compound, theory, remark, formation energy per atom [eV/atom]
Ti85N15 glass (at.%), ML-DFT (r2SCAN), a learned potential made the glass, -0.45
"SiO2–B2O3–TiO2 glass (87.1 mol% SiO2, 7.5 mol% B2O3, 5.4 mol% TiO2)", ML-r2SCAN+rVV10, a learned potential made the glass, -2.94
"TiO2–ZnO–Bi2O3 glass (70.2 mol% TiO2, 23.4 mol% ZnO, 6.4 mol% Bi2O3)", ML-r2SCAN+rVV10, a learned potential made the glass, -2.82
Zr34Te66 glass (at.%), ML-r2SCAN+rVV10, a learned potential made the glass, -0.63
"HfO2–GeO2–SrO–Sc2O3 glass (77.6 mol% HfO2, 12.2 mol% GeO2, 8.2 mol% SrO, 2 mol% Sc2O3)", ML-r2SCAN+rVV10, a learned potential made the glass, -3.48
"TiO2–GeO2–TeO2–SiO2 glass (36 mol% TiO2, 30 mol% GeO2, 19 mol% TeO2, 15 mol% SiO2)", ML-r2SCAN+rVV10, a learned potential made the glass, -2.34
La48Ge5Sb47 glass (at.%), ML-r2SCAN+rVV10, a learned potential made the glass, -0.96
"Y2O3–B2O3–TiO2 glass (52.2 mol% Y2O3, 24.8 mol% B2O3, 23 mol% TiO2)", ML-r2SCAN+rVV10, a learned potential made the glass, -3.49